Machine-learning estimates for possibly hypothetical materials:

Calculations on AsH4CoI3 [#2] with ML-r2SCAN+U+rVV10 yield an estimated band gap of 2.06 eV.